Machine-learning estimates, not calculations

At the ML-predicted r2SCAN+rVV10 level, Fm-3m ThSe(100) on Pm-3m ErMg(100) shows an ideal work of separation (W_sep) of 1.49 J m-2. At the ML-predicted r2SCAN+rVV10 level, Hf5Ge3(10-10) [P6_3/mcm] on top of praseodymium dihydride (110) [Fm-3m] shows an ideal work of separation (W_sep) of 2.25 J m-2. At the ML-predicted r2SCAN+rVV10 level, platinum monogermanide (101) [Pnma] on top of MgAg(100) [Pm-3m] shows an ideal work of separation (W_sep) of 2.6 J m-2. According to ML-predicted r2SCAN+rVV10, P4/mmm TiAlN2(001) [rock salt (100)] on P63/mmc LaSeF(10-14) (remark: this method failed a lab check: work of separation) has an ideal work of separation (W_sep) of 1.21 J m-2. At the ML-predicted r2SCAN+rVV10 level, the iridium(001)/N-terminated tungsten carbide-structured tantalum nitride (10−12) interface (remark: this method has passed no lab check, and failed one on pairs that react) shows a separation work of 3.18 J m-2. At the ML-predicted r2SCAN+rVV10 level, CuPd(110) on Nb2C(0001) (anti-CdI2 structure) (remark: this method has passed no lab check, and failed one on pairs that react) shows a separation work of 4.65 J m-2. According to ML-predicted r2SCAN+rVV10, osmium(0001) [P6_3/mmc] on top of Ta4AlC3(0001) [P6_3/mmc] has an ideal work of separation (W_sep) of 5.9 J m-2. At the ML-predicted r2SCAN+rVV10 level, Ta2Ni(110) [I4/mcm] on top of PdCoO2(01-15) [R-3m] shows an ideal work of separation (W_sep) of 4.69 J m-2.